Estimates, from a fitted model

Table. ML-estimated bandgap [eV].
F6Rb2W, 2.46
EuB3.75Al0.25O7 (space group Pmn21), 4.99
Tl3GaBi6Mo4S14, 1.07
AgCl0.97Br0.03, 3.18
CsYCdSe2.9S0.1, 2.52
RbPbO2.7Cl0.3, 3.15
Cs2Al3PdN5, 1.99
Rb0.1EuCs2Na0.9Cl6 (space group Fm-3m), 3.20
Ba3Bi1.007V0.053N0.97O0.05, 0.74
GaCu0.3Ag0.7S2, 2.49
Hg0.92Cd0.08Te (space group F-43m), 0.16
CsTa3Se1.6S0.4O12, 3.95
AgCuO, 1.85
CaC4.8N1.2, 3.37
GaLiS3, 2.98
BaK2O12V4, 2.76
Y0.58In1.42O3, 3.42
Co0.7Cu0.3SbS, 0.55
As2Ga3RbSe2 (space group P-4m2), 1.55
Ga3H3O12S2, 6.14
CuO4SnTi, 1.57
Ag0.1Na1.9Al2O5 (space group Pnma), 3.37
InAg1.75Sb4.8As0.95Se11, 1.05
Al4BaO7, 6.24
BGdS3, 2.84
InAg1.75Sb5.7Ga0.05Se11, 0.97
BiCd2CuS4, 1.32
O3P2S4Sr3, 3.72
Ga2S2Te, 2.50
As10Cd6Mg4Sr5, 0.99
Rb0.3K0.7LaTiO4, 4.03
Ba0.15Ca0.85F2, 10.91